Estimated by a model fitted to DFT

Substitutional Ta on the Sn site with Mg substituting for Sn as its nearest neighbour in litharge-type SnO was studied in ML-predicted HSE06 (remark: shallow levels aren't counted), where its thermodynamic charge transition level (+1/-1) from the valence band equals 0.2 eV. Within ML-predicted HSE06, the nearest-neighbour pair of the In-on-Ga substitution and one F atom in an interstitial position in beta-Ga2O3 [C2/m] (remark: shallow levels aren't counted) is found to have a ε(+1/0) above the valence band maximum of 0.48 eV. W occupying one Ga site in the first coordination shell of Zn substituting for Ga in wurtzite GaN was studied in estimated HSE06 (remark: shallow levels aren't counted), where its E(+2/+1) − E_VBM equals 1.66 eV. A single N atom replacing P and a single F atom replacing P side by side in zinc-blende InP was studied in ML-estimated HSE06 (remark: shallow levels aren't counted), where its (+1/0) level measured from the valence band maximum equals 0.94 eV. Zn on the Si site beside Hf at a Si site in diamond cubic Si [Fd-3m] was studied in ML-predicted HSE06 (remark: shallow levels aren't counted), where its ε(-1/-2) − E_V equals 0.95 eV. Within ML-estimated HSE06, the Co_Si-H_i complex in 4H-SiC (remark: shallow levels aren't counted) is found to have a thermodynamic charge transition level (0/-1) from the valence band of 1.41 eV. Within ML-HSE06, the 1NN complex of the Sn-on-Si substitution with a vacancy on the Si sublattice in zircon-type ZrSiO4 (remark: shallow levels aren't counted) is found to have a ε(0/-1) above the valence band maximum of 2.39 eV. The P_La-Ta_La pair in hexagonal La2O3 [P-3m1] was studied in ML-HSE06 (remark: shallow levels aren't counted), where its ε(0/-1) above the valence band maximum equals 4.33 eV.